Approximate values from a learned model for real and hypothetical materials (not calculations)

ML-r2SCAN+rVV10 run on TaSi2(10-10) [P6_422]/AlAs(100) [F-43m] finished: shortest interatomic distance across the interface = 2.4 Å
ML-r2SCAN+rVV10 run on La6BiAs2Se3 (No. 12) finished: resistivity × MFP, worst axis = 31 ×10⁻¹⁶ Ω m²